Estimated by a model fitted to DFT

Compound & Case & Functional & Binding energy with the Fermi level at mid-gap [eV] \\
\hline
bulk 2H-WSe2 & F_Se-Zr_W complex & surrogate HSE06 & 1.78 \\